Surrogate-model predictions

We ran ML-estimated HSE06 on a Re–Ba defect pair (Re_Ga–Ba_Ga) in GaN and found that its binding energy E_b (Ba_Ga⁻ + Re_Ga⁰ ⇌ (Ba_Ga-Re_Ga)⁻, positive if bound) is 0.35 eV.

When the Sb–vacancy pair moving on the Al sublattice in AlAs (-1 charge state) is calculated with estimated r2SCAN, the migration barrier is 2.07 eV.